Sr2MnIr (space group Amm2) | ML-r²SCAN | estimated band gap 0.00 eV
YPd3 deposited on aluminum nitride (0001) | ML-r2SCAN with HSE06 band edges (remark: this method failed a lab check) | ΦBn 2.81 eV
RbBaInBi2 (space group P2/m), (201) surface | ML-r2SCAN+rVV10 | specific surface energy 0.41 J/m^2
(0 0 1) Pu5S7 surface (space group C2/m) | ML-r2SCAN+rVV10 | workfunction 4.23 eV
Ba3Nd3VOF16 (space group P321) | ML-r2SCAN+U | bulk elastic modulus 76 GPa
Co on InGaAs2(110) | ML-r²SCAN | interfacial energy σ 1.76 J/m^2
MgMnF6 (space group R-3), (10-14) surface, from the bulk band edges | ML-r2SCAN+U | ionisation energy 10.76 eV
ZnSiAsP (space group I212121), Li on Zn's site, in the growth that favours it most | ML-r2SCAN with HSE06 band edges (remark: further charges may be stable) | formation energy with the Fermi level at midgap 0.31 eV
amorphous Nb0.42B0.18Se0.25S0.15 | ML-r2SCAN+rVV10 (remark: a learned potential made the glass) | mass per unit volume 5.80 g/cc
face-centered cubic palladium, isolated Cr impurity | ML-r²SCAN | enthalpy of solution from the pure element -0.69 eV
elpasolite cesium sodium gadolinium chloride, v_Cl defect | ML-HSE (remark: further charges may be stable) | charge-state transition level (+/0) referenced to the VBM 4.79 eV
crystalline Zr3MoN4 electrode on a-ZrO2, with 2 O/nm² at the interface | ML-r²SCAN (remark: a learned potential made the glass; this method failed a lab check) | Φm,eff 3.81 eV
(0 1 1) Ti6MnGe surface (space group Pmmn) | ML-r²SCAN | workfunction 3.73 eV
MnPdIn2 (space group P4/mmm) | ML-r²SCAN | estimated band gap 0.00 eV
Nb2Pd3S8 (space group Pbam) | ML-r²SCAN | ε(0) 13.5
In0.25Al0.625Ga0.125As0.25P0.75/InGaAs (In fraction 0.3125) heterojunction, coherently strained to (001)-oriented In0.125Al0.875As | ML-HSE06 + spin-orbit coupling (remark: this method failed a lab check) | valence-band edge of In0.25Al0.625Ga0.125As0.25P0.75 above that of In0.3125Ga0.6875As -0.65 eV
amorphous As65Al35 oxide | ML-r²SCAN (remark: a learned potential made the glass) | energy of formation -2.31 eV per atom
CsSnBi (space group C2221) | ML-r²SCAN | average linear thermal expansivity at T = 300 K 27.5 ppm/K
Ba4Sc2In2Te5Se5 (space group P-1), at 300 K | ML-r2SCAN+rVV10 | isotopically pure lattice thermal conductivity 0.88 W/mK
Cd in Al at 800 K | ML-r²SCAN | grain-boundary segregation free energy ΔG_seg -0.37 eV
Mn (manganese) (space group P4_132), isolated Ga impurity | ML-r²SCAN | enthalpy of solution from the pure element -0.62 eV
CaLa2O4 (space group C2/c), O_i defect | ML-HSE (remark: further charges may be stable) | charge-state transition level (0/−) referenced to the VBM 1.93 eV
SnTaH (space group P63/mmc) | ML-r²SCAN | bulk elastic modulus 133 GPa
Rb2NaNpCl6 (space group P2_1/c) | ML-r2SCAN+U+rVV10 | effective mass of holes 31.7 m_e
(2 1 0) TiRe2Al surface (space group Fm-3m) | ML-r²SCAN | specific surface energy 2.19 J/m^2
tungsten ditelluride (001) on a barium hexafluorogermanate (11-20) substrate | ML-r2SCAN+rVV10 with HSE06 band edges (remark: this method failed a lab check) | ΦBn 2.59 eV
strontium fluoride (111) with an antimony (0001) overlayer | ML-r2SCAN+rVV10 with HSE06 band edges | ΦBn 4.14 eV
Y3W2SbO12 (space group Pc) | ML-r²SCAN | effective mass of holes 6.0 m_e
MgHf(BO3)2 (space group R-3), interchange of one Mg atom and one Hf atom, charge: 0 | ML-r²SCAN | E_f (close antisite pair) 1.35 eV
La3CoGe3 (space group Imm2) | ML-r²SCAN | bulk elastic modulus 64 GPa
Sr4AsBr5 (space group C2/m) | ML-r2SCAN+rVV10 | conduction-band effective mass 0.50 m_e
Bi3Pt on amorphous HfSiO4 | ML-r²SCAN (remark: a learned potential made the glass; this method failed a lab check) | Φm,eff 4.40 eV